Surrogate-model predictions for known or invented materials:

We ran ML-r2SCAN meta-GGA on PtSrZn in #74 and found that its elastic constant (C33) is 121 GPa.